Machine-learning estimates, not calculations

Q: What does ML-estimated HSE06 give for boron replacing an aluminum atom paired with lanthanum at an aluminum site in w-AlN (remark: shallow levels aren't counted)?
A: The energy of the +2/+1 transition above the valence band top is 0.03 eV.

Task: estimate the surrogate HSE06 result for the Co interstitial immediately neighbouring the S-on-C substitution in 4H-SiC (remark: shallow levels aren't counted).
Answer: +3/+2 level relative to the VBM 1.33 eV

Q: What does ML-estimated HSE06 give for the C_La-Ga_La complex in rhombohedral LaAlO3 (remark: shallow levels aren't counted)?
A: The ε(-4/-5) referenced to the valence band edge is 4.65 eV.

Task: estimate the ML-estimated HSE06 result for O on Zn's site next to interstitial Fe in wurtzite ZnO (remark: shallow levels aren't counted).
Answer: energy of the +3/+2 transition above the valence band top 0.04 eV

Task: estimate the estimated HSE06 result for the 1NN complex of one F atom in place of a host O atom with Cu at an interstitial site in monoclinic HfO2 [P21/c] (remark: shallow levels aren't counted).
Answer: 0/-2 level relative to the VBM 5.37 eV

Q: What does ML-HSE06 give for Ta on the Cu site beside Cd at a Cu site in cuprite Cu2O (remark: shallow levels aren't counted)?
A: The +3/+2 level relative to the VBM is 0.53 eV.

Task: estimate the ML-estimated HSE06 result for an interstitial Be atom as a nearest neighbour of interstitial Be in bixbyite In2O3 (remark: shallow levels aren't counted).
Answer: +4/+2 charge-state transition energy above the VBM 2.25 eV

Q: What does surrogate HSE06 give for a complex of a Zn atom occupying a Ge site and interstitial O in germanium (remark: shallow levels aren't counted)?
A: The transition level above valence band (0/-1) is 0.08 eV.